A machine-learned model estimated all of the following values to approximate the stated functional; they are not calculations or measurements. Some random noise has been added.

According to surrogate HSE06, the neutral binding energy (referenced to the two isolated neutral defects, positive if pairing is favoured) for Ge containing an extra vanadium atom between lattice sites and an interstitial Ru atom as nearest neighbours equals 1.7 eV.
For the 1NN complex of P substituting for O with Ru at an interstitial site in rutile GeO2, the surrogate HSE06 pair binding strength (energy by which the neutral pair lies below its separate neutral constituents) is 3.3 eV.
For the 1NN complex of the Re-on-Sn substitution with Br occupying one O site in SnO (P4/nmm), the surrogate HSE06 neutral-pair binding energy (positive when the pair is more stable than its separate neutral parts) is 1.2 eV.
The surrogate HSE06 attachment energy (one extra neutral interstitial joining a neutral cluster, positive if bound) for one Al atom in an interstitial position bound to a vacancy with two Se on neighbouring lattice sites in germanium is about 4.0 eV.
Based on surrogate HSE06, the binding energy for Sn at a site normally held by Ge in the first coordination shell of Bi on the Ge sublattice in Ge (Fd-3m) (remark: all defects neutral) is estimated at about 0.4 eV.
For the Pd(001)/TaN-ended tungsten carbide-type TaN(10-11) boundary decorated with 0.25 ML of O (remark: not checked against measurements), surrogate r2SCAN gives the relaxed adhesion energy (work per area to split the interface, minimized over which surface keeps the impurity) as about 1.59 J/m2.
At the surrogate r2SCAN level, the segregation energy (negative when the best interface site is more stable than a site inside the semiconductor) for Li at an interstitial site at the Si(110) face beneath a layer of Hf2Ga3 (remark: an idealized interface) is -0.8 eV.
In surrogate HSE06, the binding energy (cost of moving the two defects far apart, all species neutral) associated with interstitial Ni and a single Na interstitial side by side in BN (P63/mmc) is 2.2 eV.
The pairing energy (isolated neutral defects minus neutral pair, positive if bound) obtained with surrogate HSE06 for an interstitial Ni atom and a single H atom replacing Ge on neighbouring sites in SiGe (F-43m) is 2.6 eV.
